Estimates, from a fitted model

# ML-estimated direct gap [electron volts]; ML-estimated formation enthalpy [eV per atom]
Bi$_{2}$H$_{18}$C$_{3}$N$_{3}$Cl$_{9}$ | 3.9 -0.53